# Values estimated by a neural network for materials that may not exist (not simulated directly)

With ML-r2SCAN, we obtain for Ba$_4$Al$_6$Si$_4$Sn$_3$ in I4/mmm an absorption of a small sphere in water (700 to 1350 nm) of 4.6 μm²/μm³.
With ML-r2SCAN, we obtain for Cu$_4$O$_9$As$_2$ in Pnma a distance to the next valence band of its spin of 0.00 eV.
Calculations on NbBiO$_4$ in Cmcm with ML-r2SCAN shifted to the HSE06 gap yield a direct absorption at 589 nm of 0 per μm.
Calculations on CrVB in Cmcm with ML-r2SCAN yield an interband ε2 (3 eV) of 23.